Machine-learning estimates, not calculations

According to estimated r2SCAN+rVV10, Hf3Si2(111) on top of La2O2S(01-11) (remark: this method failed a lab check: work of separation) has a work of separation of 1.63 J/m2.
According to estimated r2SCAN+rVV10, FeSn(0001) on top of TaNi2(110) has a work of separation of 3.97 J/m2.
According to estimated r2SCAN+rVV10, P-3m1 ZrTe2(0001) on Pbcn W2C(101) has a work of separation of 1.78 J/m2.
According to estimated r2SCAN+rVV10, CoSn2(110) on top of Ba2ZnO3(001) (remark: this method failed a lab check: work of separation) has a work of separation of 0.96 J/m2.
At the estimated r2SCAN+rVV10 level, hexagonal ZnS(10-10) on top of HfS2(0001) shows a work of separation of 0.28 J/m2.
At the estimated r2SCAN+rVV10 level, R-3m CuInO2(01-12) on Fm-3m Mg2Si(110) shows a work of separation of 1.43 J/m2.
At the estimated r2SCAN+rVV10 level, HfRu(110) on top of BaMg2As2(10-11) (remark: this method failed a lab check: work of separation) shows a work of separation of 1.44 J/m2.
According to estimated r2SCAN+rVV10, ScGe2(010) on top of TiO2(112) [I41/amd] (remark: this method failed a lab check: work of separation) has a work of separation of 1.97 J/m2.
At the estimated r2SCAN+rVV10 level, ErMg(111) on top of PrMg2(111) shows a work of separation of 1.98 J/m2.
According to estimated r2SCAN+rVV10, P-3m1 Li2CeP2(0001) on Fddd RuGa2(010) has a work of separation of 1.39 J/m2.
According to estimated r2SCAN+rVV10, V3Sb(111) on top of LaPd3(111) has a work of separation of 2.83 J/m2.
According to estimated r2SCAN+rVV10, Zn(0001) on SiO2(101) (α-cristobalite structure) (remark: this method failed a lab check: a work of adhesion's change between two substrates) has a work of separation of 0.24 J/m2.